Read every value below as a machine-learned estimate of what the stated method would give, not as a calculation or measurement. Some random noise has been added.

Within ML-DFT-HSE06, the binding energy E_b (energy cost of separating the pair) for neutral defects for Se on O's site next to interstitial Zn in cubic Sc2O3 (Ia-3) comes to 0.70 eV.
For a complex of the Co interstitial and the Nb interstitial in 2H-AlN, we find the ML-DFT-HSE06 binding energy (positive if they attract) (between neutral defects) to be 2.1 eV.
The association energy (neutral pair from neutral constituents, isolated defects minus complex) for Be on Ga's site next to interstitial Cu in wurtzite GaN (P63mc), according to ML-DFT-HSE06, is about 3.90 eV.
Applied to the (O<sub>As</sub>–F<sub>i</sub>) defect complex in cubic boron arsenide (F-43m, cubic), ML-DFT-HSE06 gives the binding energy (positive if they attract) (between neutral defects) as 4.92 eV.
System: the Li_Sr–W_Ti pair in tetragonal SrTiO3; functional: ML-DFT-HSE06; binding energy of the complex for neutral pair from neutral constituents (positive = bound): 1.14 eV.
Property: binding energy (positive if they attract) (between neutral defects); system: a niobium dopant on a titanium site paired with a chlorine dopant on an oxygen site (Nb_Ti–Cl_O) in antiferrodistortive STO; ML-DFT-HSE06 value: about 0.6 eV.
For the V_N-Co_i associate in wurtzite GaN (P63mc), the ML-DFT-HSE06 pair binding energy for neutral pair from neutral constituents (energy released on pairing) is about 3.5 eV.
The value we adopt for the ML-DFT-HSE06 binding energy of the complex (neutral defects, > 0 is attractive) of As on Si's site next to interstitial Fe in α-quartz SiO2 (P3221) is about 2.5 eV.
In this work, the complex binding energy (isolated defects minus complex) for neutral defects for C on O's site next to interstitial Ag in rutile SnO2 (P42/mnm) at the ML-DFT-HSE06 level is 2.46 eV.
This section concerns F on O's site next to Mn on Sn's site in rutile SnO2 (P42/mnm), whose binding energy (positive if they attract) (between neutral defects) in ML-DFT-HSE06 is 2.4 eV.
For the binding energy of the complex for neutral pair from neutral constituents (positive if bound) for a Bi substitutional on Al paired with a Bi substitutional on La in rhombohedral LaAlO3 (R-3c, #167), the ML-DFT-HSE06 value is 1.3 eV.
Entry for the V_O-Ge_Zr complex in monoclinic ordered Hf0.5Zr0.5O2 (Pc, an ordered alloy): ML-DFT-HSE06 Eb (neutral pair from neutral constituents, > 0 is attractive) = 0.8 eV.
Here the binding energy Eb (neutral defects, energy cost of separating the pair) for a defect pair of Zn at the La position and interstitial Nb in A-lanthanum oxide is given by ML-DFT-HSE06 as 5.8 eV.
